Within ML-r2SCAN+rVV10, Cl6PbRb2 in Fm-3m is found to have an estimated electronic band gap of 1.50 eV. a (10-10)-oriented Al2Ba2Cd2O7 surface in P312 was studied in an ML model of the study of adsorption in HSE06+D4 (starting from r2SCAN's structures), where its energy change on sulfur adsorption using the HSE06 hybrid functional with Grimme's D4 dispersion equals -0.09 eV.